Rough figures, taken from calculations and perturbed at random.

Property: work per unit area to separate the interface into two free surfaces; system: titanium(10-10) (P6_3/mmc) on a cadmium telluride (110) (F-43m) substrate (remark: this method failed a lab check: work of separation); approximate r²SCAN+rVV10 value: about 2.09 J/m².
The work per unit area to separate the interface into two free surfaces that approximate r²SCAN+rVV10 assigns to yttrium dihydride (110) (Fm-3m) on a TiW(110) (Fd-3m) [bcc (110)] substrate is about 2.2 J/m².
Approximate r²SCAN+rVV10 puts the work per unit area to separate the interface into two free surfaces for P63/mmc Ho(10-10) on P43212 SiO2(101) (remark: this method failed a lab check: work of separation) at about 2.73 J/m².
Approximate r²SCAN+rVV10 | holmium(0001) (P6_3/mmc) on a Ni2In3(01-11) (P-3m1) substrate | work per unit area to separate the interface into two free surfaces | about 2.5 J/m²
For I-42d ZnSiAs2(100) on Pna21 ZnGeN2(010), we find the approximate r²SCAN+rVV10 work per unit area to separate the interface into two free surfaces to be 1.6 J/m².
Result for NbGa3(112) (I4/mmm) on a Sb2Te(0001) (P-3m1) substrate, approximate r²SCAN+rVV10 level, work per unit area to separate the interface into two free surfaces: about 1.25 J/m².
With approximate r²SCAN+rVV10, the work per unit area to separate the interface into two free surfaces for AlInP2(100) (P-4m2) [zincblende (110)] on a niobium pentoxide (100) (C2/c) substrate is about 0.84 J/m².
